ML estimates for known or invented materials.

When a magnesium-for-zinc substitution in Zn₂TeSe (P3m1, trigonal) is calculated with ML-hybrid DFT (HSE06) (remark: further charges may be stable), the transition level above valence band (+1/0) is 0.0 eV.

We ran ML-r2SCAN+rVV10 on non-crystalline La₂O₃-doped SiO₂ (8.7 mol% La₂O₃) (remark: a learned potential made the glass) and found that its density is 3.0 g/cm³.

When Sr₂Ti₃O₈ (R3̄m, rhombohedral) is calculated with ML-DFT (r2SCAN), the shear modulus is 55 GPa.

When a (332)-oriented surface of Pt₂ZnGa (I4/mmm, tetragonal) is calculated with ML-DFT (PBEsol), the work function is 4.7 eV.

When WSnO₄ (Cmmm, orthorhombic) is calculated with ML-r2SCAN+U, the mean electron effective mass is 0.8 m_e.

We ran ML-r2SCAN+rVV10 on 1L-PtTe₂ contacted by Au(100) and found that its unrelaxed work of separation is 1.1 J/m².

When a tin-for-germanium substitution in Sr₂GeO₄ (P2₁/c, monoclinic) (under the most favorable growth conditions for the defect) is calculated with ML-r2SCAN with HSE06 band edges (remark: further charges may be stable), the formation energy with Fermi level in mid gap is 0.8 eV.

When Cs2AsSF5 (I4mm) is calculated with ML-DFT (r2SCAN), the hole mass is 6 m_e.

We ran ML-DFT (r2SCAN) on a film of LaS on AlGaN₂(0001̄) and found that its interface energy is 1.3 J/m².

When amorphous Ba₂Lu₂O₅ on SiGe is calculated with ML-r2SCAN with hybrid band edges (remark: a learned potential made the glass; this method failed a lab check), the electron barrier is 1.7 eV.

When an InAs/Ga₀.₁₂₅Al₀.₈₇₅As heterostructure grown on InP(001) is calculated with ML-HSE06 with spin–orbit coupling (remark: this method failed a lab check), the electron barrier from the first layer into the second is 0.8 eV.

When a sulfur monovacancy in Ag₂AuPS₄ (P1, triclinic) is calculated with ML-hybrid DFT (HSE06) (remark: further charges may be stable), the transition level above valence band (+1/0) is 0.2 eV.